ML estimates

crystal & space group & method & refractive index at 589 nm \\
\hline
MgH$_{12}$C$_{20}$N$_{14}$Cl$_{2}$ & #15 & ML-r2SCAN+rVV10 shifted to the HSE06 gap & 1.85 \\